Properties predicted by machine learning

cubic Sc₃MgN(211) [Pm3̄m, #221] / ML-r²SCAN / work function φ: 3.10 eV
α-aluminum, dilute Ru impurity / ML-r²SCAN / solution energy referenced to the solute's elemental chemical potential: -1.84 eV